Task: estimate the ML-r2SCAN + SOC result for iridium disulphide (IrS₂) (P1̄, No. 2).
Answer: VB spin-splitting coefficient α 0.000 eV Å